Estimates for ideal, clean interfaces

With ML-r²SCAN+rVV10, we obtain for P-3m1 SrMg2Bi2(0001) on Fm-3m CsF(110) a work of separation per unit area of 0.8 J m⁻².
Calculations on SiO2(001) [P4_12_12] with a LaTe(100) overlayer with ML-r²SCAN+rVV10 (remark: this method failed a lab check: work of separation) yield a work of separation per unit area of 2 J m⁻².
With ML-r²SCAN+rVV10, we obtain for LaYO3(100) with a TiNiSn(110) overlayer a work of separation per unit area of 2.2 J m⁻².
Calculations on MgWO4(110) with an InBO3(10-14) overlayer with ML-r²SCAN+rVV10 yield a work of separation per unit area of 1.3 J m⁻².
Calculations on TaSi2(10-10) with a Th(100) overlayer with ML-r²SCAN+rVV10 yield a work of separation per unit area of 3.2 J m⁻².
Calculations on BaSnO3(110) with a rhombohedral CuAlO2(01-12) overlayer with ML-r²SCAN+rVV10 yield a work of separation per unit area of 1.6 J m⁻².
With ML-r²SCAN+rVV10, we obtain for BaSnO3(100) with an Ag2SO4(011) overlayer a work of separation per unit area of 1.3 J m⁻².
Calculations on Fm-3m Xe(111) on I-42d AgAlTe2(110) with ML-r²SCAN+rVV10 yield a work of separation per unit area of 0.2 J m⁻².